According to ML-r2SCAN, Ca3Cd3As4O12 [Pbam] has a static dielectric constant of 9.7.
At the ML-r2SCAN level, a-Al2O3 with a crystalline Nb3HfC4 metal gate (remark: a learned potential made the glass) shows a unrelaxed work of separation of 1.28 J/m².
According to ML-r2SCAN+rVV10, KLiMgGeS4 [P-6m2] has a hole mass of 1.49 m_e.
At the ML-r2SCAN+rVV10 level, (BrH4)2Mg3(SO4)3(OH)2·2H2O [Cmc2_1] shows an electron effective mass of 0.68 m_e.